Machine-learning estimates, not calculations

* alpha-Ge, substitutional Al on the Ge sublattice paired with a Cu_i interstitial: estimated HSE06 reaction energy gain for Al_Ge(-1) + Cu_i(+1) → Al_Ge–Cu_i(0) 0.42 eV
* zircon (ZrSiO4), Se_O-Ta_Si complex: surrogate HSE06 stabilization energy of the pair in Se_O(+1) + Ta_Si(+1) → Se_O–Ta_Si(+2) -0.01 eV
* θ-Al2O3, C on the Al site next to substitutional Si on the Al sublattice: ML-estimated HSE06 (remark: shallow levels aren't counted) -1/-2 charge-state transition energy above the VBM 5.93 eV
* 4H-SiC, substitutional As on the Si site adjacent to one Sn atom in place of a host C atom: surrogate HSE06 complex binding energy with E_F at mid-gap 0.19 eV